# Predictions of a model fitted to DFT for known or invented materials (not calculations)

| formula | theory | electron barrier [eV] |
|---|---|---|
| Ba(110)/rutile-structured GeO2(110) interface | ML-r2SCAN+rVV10 with HSE06 band edges | 0.11 |
| Sn(100)/WO3(010) interface | ML-r2SCAN+rVV10 with HSE06 band edges | 0.01 |
| TiAl(101)/Zr-terminated CaZrO3(010) interface | ML-r2SCAN+rVV10 with HSE06 band edges | 1.56 |
| CuAu(101)/Sr2TiO4(001) interface | ML-r2SCAN+rVV10 with HSE06 band edges | 1.23 |
| Au(001)/ZnGa2O4(001) interface | ML-r2SCAN+rVV10 with HSE06 band edges | 1.55 |
| Zr(0001) on TiO2(110) (rutile structure) | ML-r2SCAN+rVV10 with HSE06 band edges | 0.30 |
| Pb(001)/CdF2(110) interface | ML-r2SCAN+rVV10 with HSE06 band edges | 0.54 |
| Cu(001)/Mg2SiO4(100) interface | ML-r2SCAN+rVV10 with HSE06 band edges | 3.30 |
| Be(0001)/ZnF2(110) interface | ML-r2SCAN+rVV10 with HSE06 band edges | 1.43 |
| NiAl(110) on TiO2(001) (brookite structure) | ML-r2SCAN+rVV10 with HSE06 band edges | 0.42 |
| Cu(001)/Ti-terminated CaTiO3(010) interface | ML-r2SCAN+rVV10 with HSE06 band edges | 0.37 |
| Ca(111) on Nb2O5(111) (B-type pentoxide structure) | ML-r2SCAN+rVV10 with HSE06 band edges | 0.24 |
| Cu3Au(111)/BaSO4(001) interface | ML-r2SCAN+rVV10 with HSE06 band edges | 4.31 |
| Ti(0001)/La2O3(0001) interface | ML-r2SCAN+rVV10 with HSE06 band edges | 0.88 |
| Bi(0001)/Sr-terminated SrHfO3(101) interface | ML-r2SCAN+rVV10 with HSE06 band edges | 3.53 |
| Pb(001)/ZnTiO3(0001) interface | ML-r2SCAN+rVV10 with HSE06 band edges | 1.87 |